Surrogate-model predictions

Within surrogate HSE06, silver in place of one germanium atom paired with a fluorine interstitial in SiGe, ordered as zinc blende (the real alloy is random) is found to have a binding energy for Ag_Ge(0) + F_i(-1) → Ag_Ge–F_i(-1) of 0.66 eV.

A nearest-neighbor pair of a N_O substitution and Ga at an Al site in theta-Al2O3 in C2/m was studied in ML-predicted HSE06, where its binding energy (positive if they attract) (Ga_Al(0) + N_O(-1) → Ga_Al–N_O(-1)) equals 0.17 eV.

A nearest-neighbor pair of Sb replacing a Ga atom and a Nb_Ga substitution in In0.5Ga0.5As, with In and Ga in alternate (001) planes (the real alloy is mostly random) was studied in ML-predicted HSE06, where its pair binding energy for a Fermi level at the valence band's top equals -0.62 eV.

A Ga atom occupying a Si site paired with K at a Si site in diamond cubic Si in Fd-3m was studied in ML-estimated HSE06, where its binding energy (positive if they attract) (Ga_Si(-1) + K_Si(+2) + h⁺ → Ga_Si–K_Si(+2)) equals 1.67 eV.

Within ML-predicted HSE06, a nearest-neighbor pair of Ga at a Ce site and a Be atom occupying a Ce site in fluorite CeO2 is found to have a pair binding energy at total charge -3 of 0.28 eV.

Within estimated HSE06, the Al_C-Ge_Si pair in 3C-SiC in F-43m is found to have a Fermi-level-dependent binding energy at the valence band's top of 0.23 eV.

The first-neighbour pair formed by the Te_Ge substitutional defect and N at an interstitial site in α-Ge was studied in ML-estimated HSE06, where its binding energy for all-neutral constituents equals 1.29 eV.

The nearest-neighbour pair of substitutional P on the In site and As substituting for In in zinc-blende InP in F-43m was studied in ML-HSE06, where its association energy for As_In(0) + P_In(0) → As_In–P_In(0) equals 0.57 eV.